Compound	Space group	Method	Electron effective mass [mₑ]
orthorhombic Fr4BrCl3	Cmmm	ML-r²SCAN+rVV10	0.36
triclinic C20H18N4O12S2	P-1	ML-r²SCAN+rVV10	6.8
InGaSeS2	Cmc21	ML-DFT (r2SCAN)	0.236
trigonal ThMg8Si7F48	P-31m	ML-DFT (r2SCAN)	12.2
orthorhombic Al4BeAs4Te	Pmna	ML-DFT (r2SCAN)	0.42
Sr2CaI6	P42/mnm	ML-r²SCAN+rVV10	0.78
tetragonal SrBaGe	P4/nmm	ML-DFT (r2SCAN)	0.262
monoclinic Mo2FeK3O9	C2/m	ML-r²SCAN+U	9.1
hexagonal AlGaTeSe	P63mc	ML-r²SCAN+rVV10	0.40
monoclinic Na2K4TeO6	P21/c	ML-DFT (r2SCAN)	0.47
orthorhombic GaCd2LiO4	Pbcm	ML-r²SCAN, without spin-orbit coupling, over all directions	0.273
Ba2PuO2(PO4)2	C2/m	ML-r²SCAN+U	13.1
orthorhombic PbSn2Na3F15	Pmmn	ML-DFT (r2SCAN)	1.03
C8H6CdBrN3O3Se	P21	ML-r²SCAN+rVV10	6.7
NaLiPaS3	Cmcm	ML-DFT (r2SCAN)	8.2
orthorhombic potassium trichloridocuprate(II) (KCuCl3)	Pnma	ML-r²SCAN+U+rVV10	6.7